# Learned estimates of DFT results for possibly hypothetical materials (not calculations)

[ML-DFT-r2SCAN] MoNi4 on In2AsP(110): energy per unit interface area = 0.5 J/m²
[ML-DFT-r2SCAN] hafnium monosilicide–zinc oxide (0001) interface: energy per unit interface area = -2.3 J/m²
[ML-DFT-r2SCAN] lutetium–diamond(001) interface: energy per unit interface area = 1.8 J/m²
[ML-DFT-r2SCAN] ZrCu5–SiGe(001) interface: energy per unit interface area = 0.4 J/m²
[ML-DFT-r2SCAN] Ni3Sn4 on CdSe(10-10): energy per unit interface area = 0.8 J/m²
[ML-DFT-r2SCAN] LaCo5–diamond(111) interface: energy per unit interface area = 3.1 J/m²
[ML-DFT-r2SCAN] titanium aluminum carbide 312–3C-SiC(001) interface: energy per unit interface area = -0.1 J/m²
[ML-DFT-r2SCAN] MgRh–zinc oxide (000-1) interface: energy per unit interface area = -0.3 J/m²
[ML-DFT-r2SCAN] dimolybdenum carbide–aluminum nitride (000-1) interface: energy per unit interface area = 2.3 J/m²
[ML-DFT-r2SCAN] TiRu on 4H-SiC(0001): energy per unit interface area = 2.3 J/m²
[ML-DFT-r2SCAN] RhSi on β-Ga2O3(100): energy per unit interface area = 1.2 J/m²
[ML-DFT-r2SCAN] V2C on AlGaAs2(110): energy per unit interface area = 1.6 J/m²
[ML-DFT-r2SCAN] YGe–zinc oxide (000-1) interface: energy per unit interface area = -4.9 J/m²
[ML-DFT-r2SCAN] Sc2Pt–silicon(110) interface, with interfacial Sb: energy per unit interface area = 0.1 J/m²
[ML-DFT-r2SCAN] Mo3Ge–SiGe(110) interface: energy per unit interface area = 1.3 J/m²
[ML-DFT-r2SCAN] Gd3Si5–zinc oxide (10-10) interface: energy per unit interface area = -2.3 J/m²